formula & space group & functional & electron effective mass [m_e] \\
\hline
cubic Pr3Sb5O12 & I-43m & ML-r2SCAN & 4 \\